Crystal, Space group, Case, Method, Ionization potential (IP) [eV]
LaOSeTl, #216, (100) face, ML-r2SCAN meta-GGA, 4.49